Surrogate-model predictions

We ran estimated HSE06 hybrid DFT on a carbon–potassium defect pair (C<sub>i</sub>–K<sub>Ga</sub>) in zinc-blende gallium arsenide [F-43m] and found that its binding energy of the complex (> 0 is attractive) for neutral pair from neutral constituents is 1.33 eV.
We ran ML-HSE06 hybrid DFT on a nickel–arsenic defect pair (Ni<sub>i</sub>–As<sub>C</sub>) in carbon [Fd-3m] (remark: shallow levels aren't counted) and found that its acceptor ionization energy (0/-1) is 4.64 eV.
We ran ML-HSE06 hybrid DFT on a cobalt–boron defect pair (Co<sub>i</sub>–B<sub>Al</sub>) in 2H-aluminum nitride (remark: shallow levels aren't counted) and found that its acceptor ionization energy (0/-1) is 5.01 eV.
We ran surrogate HSE06 hybrid DFT on Ba migration by the vacancy mechanism in TiO2 [P42/mnm] (rutile, on Ti's site, paired with a vacancy of Ti, charge -6) and found that its migration barrier is 2.12 eV.
When a vacancy–arsenic defect pair (V<sub>Hf</sub>–As<sub>Hf</sub>) in monoclinic hafnium oxide is calculated with estimated HSE06 hybrid DFT (remark: shallow levels aren't counted), the (0/-3) CTL below the CBM is 3.89 eV.
When W migration by the interstitial mechanism in SnO [P4/nmm] (tetragonal, charge +2) is calculated with estimated r2SCAN meta-GGA, the migration barrier is 1.26 eV.
We ran ML-predicted HSE06 hybrid DFT on an oxygen–aluminum defect pair (O<sub>i</sub>–Al<sub>i</sub>) in sapphire (alumina) and found that its binding energy of the complex (> 0 is attractive) for Al<sub>i</sub>[+3] + O<sub>i</sub>[-2] -> (Al<sub>i</sub>-O<sub>i</sub>)[+1] is 3.96 eV.
We ran surrogate HSE06 hybrid DFT on a carbon–chlorine defect pair (C<sub>i</sub>–Cl<sub>S</sub>) in 2H-molybdenum disulfide [P6<sub>3</sub>/mmc] and found that its binding energy of the complex (> 0 is attractive) for Cl<sub>S</sub>[0] + C<sub>i</sub>[-1] -> (Cl<sub>S</sub>-C<sub>i</sub>)[-1] is 1.05 eV.
When a silicon–magnesium defect pair (Si<sub>Y</sub>–Mg<sub>Y</sub>) in cubic yttrium oxide [Ia-3] is calculated with surrogate HSE06 hybrid DFT (remark: shallow levels aren't counted), the (0/-2) CTL above the VBM is 4.91 eV.
We ran ML-HSE06 hybrid DFT on a vacancy–calcium defect pair (V<sub>Si</sub>–Ca<sub>Si</sub>) in alpha-quartz silica [P3<sub>2</sub>21] (remark: shallow levels aren't counted) and found that its (-2/-3) CTL above the VBM is 5.55 eV.
We ran estimated HSE06 hybrid DFT on a vanadium interstitial neighboring a calcium-for-zinc substitution in IGZO [P2/m] (an ordered alloy) and found that its binding energy of the complex (> 0 is attractive) for neutral pair from neutral constituents is 0.21 eV.
When interstitial Cr next to interstitial vanadium (V, which isn't a vacancy) in diamond cubic Si [Fd-3m] is calculated with ML-estimated HSE06 hybrid DFT (remark: shallow levels aren't counted), the donor ionization energy (+1/0) is 0.08 eV.
We ran ML-estimated HSE06 hybrid DFT on a chlorine–bismuth defect pair (Cl<sub>Ge</sub>–Bi<sub>Ge</sub>) in diamond-cubic germanium [Fd-3m] and found that its binding energy of the complex (> 0 is attractive) for E<sub>F</sub> at the VBM is 0.44 eV.
When a tellurium–silicon defect pair (Te<sub>O</sub>–Si<sub>Ge</sub>) in rutile germanium dioxide [P4<sub>2</sub>/mnm] is calculated with estimated HSE06 hybrid DFT, the binding energy of the complex (> 0 is attractive) for E<sub>F</sub> at the VBM is 0.48 eV.
When diffusion of interstitial copper in boron nitride [F-43m] (zinc-blende, q = +2) is calculated with ML-estimated HSE06 hybrid DFT, the migration barrier is 1.02 eV.
When As on In's site next to As on In's site in zinc-blende InP [F-43m] is calculated with surrogate HSE06 hybrid DFT, the binding energy of the complex (> 0 is attractive) for As<sub>In</sub>[0] + As<sub>In</sub>[+1] -> (As<sub>In</sub>-As<sub>In</sub>)[+1] is 0.36 eV.
We ran estimated HSE06 hybrid DFT on Cl on O's site next to Fe on Zr's site in monoclinic ZrO2 [P21/c] (remark: shallow levels aren't counted) and found that its acceptor ionization energy (0/-1) is 3.01 eV.
We ran estimated HSE06 hybrid DFT on a zinc–silver defect pair (Zn<sub>Zr</sub>–Ag<sub>Hf</sub>) in ordered Hf<sub>0.5</sub>Zr<sub>0.5</sub>O<sub>2</sub> [Pc] (an ordered alloy) and found that its binding energy of the complex (> 0 is attractive) for neutral pair from neutral constituents is 0.99 eV.
We ran ML-estimated HSE06 hybrid DFT on an iron–beryllium defect pair (Fe<sub>i</sub>–Be<sub>Cu</sub>) in cuprite cuprous oxide and found that its binding energy of the complex (> 0 is attractive) for E<sub>F</sub> at the CBM is 0.74 eV.
We ran ML-predicted HSE06 hybrid DFT on Cl on Si's site next to interstitial K in 4H-SiC [P63mc] (remark: shallow levels aren't counted) and found that its (+3/+2) CTL above the VBM is 0.6 eV.
When a vanadium-for-germanium substitution neighboring a gold-for-silicon substitution in zinc-blende Si<sub>0.5</sub>Ge<sub>0.5</sub> [F-43m] (an ordered alloy) is calculated with ML-estimated HSE06 hybrid DFT (remark: shallow levels aren't counted), the (-1/-2) CTL below the CBM is 0.26 eV.
When a titanium–sodium defect pair (Ti<sub>Al</sub>–Na<sub>Al</sub>) in rhombohedral lanthanum aluminate [R-3c] is calculated with ML-HSE06 hybrid DFT, the binding energy of the complex (> 0 is attractive) for Na<sub>Al</sub>[+2] + Ti<sub>Al</sub>[+1] -> (Na<sub>Al</sub>-Ti<sub>Al</sub>)[+3] is -0.07 eV.
When a vacancy of Si next to interstitial vanadium (V, which isn't a vacancy) in β-Si3N4 [P63/m] is calculated with ML-predicted HSE06 hybrid DFT (remark: shallow levels aren't counted), the (+1/0) CTL above the VBM is 0.88 eV.
We ran ML-predicted HSE06 hybrid DFT on a lithium–nitrogen defect pair (Li<sub>i</sub>–N<sub>O</sub>) in rutile tin dioxide and found that its binding energy of the complex (> 0 is attractive) for N<sub>O</sub>[+4] + Li<sub>i</sub>[+1] -> (N<sub>O</sub>-Li<sub>i</sub>)[+5] is -1.09 eV.